Estimates for ideal, clean interfaces

estimated r2SCAN+rVV10 gives Re(0001)/Ti-terminated TiB$_2$(0001) (remark: this method has passed no lab check, and failed one on pairs that react) a separation work of 5.61 J m⁻².
estimated r2SCAN+rVV10 predicts that Fd-3m LaRh2(100) on I4/mmm In(001) has an ideal work of separation (W$_{sep}$) of 2.6 J m⁻².
estimated r2SCAN+rVV10 gives an YSi(010)/CaGa$_4$O$_7$(20$\bar{1}$) junction (remark: this method failed a lab check: work of separation) an ideal work of separation (W$_{sep}$) of 2.38 J m⁻².
estimated r2SCAN+rVV10 predicts that a FePt(100)/VTc(111) junction has an ideal work of separation (W$_{sep}$) of 5.24 J m⁻².
estimated r2SCAN+rVV10 predicts that an Au(111)/Pd$_2$B(101) junction has an ideal work of separation (W$_{sep}$) of 2.58 J m⁻².
estimated r2SCAN+rVV10 predicts that a TaSe$_3$(10$\bar{1}$)/Cu$_2$SnTe$_3$(010) junction has an ideal work of separation (W$_{sep}$) of 0.21 J m⁻².
estimated r2SCAN+rVV10 predicts that Pm-3m LaZn(110) on Fd-3m Si(110) (remark: this method failed a lab check: work of separation) has an ideal work of separation (W$_{sep}$) of 2.81 J m⁻².
estimated r2SCAN+rVV10 gives a Tl(0001)/Pd(111) junction an ideal work of separation (W$_{sep}$) of 2.65 J m⁻².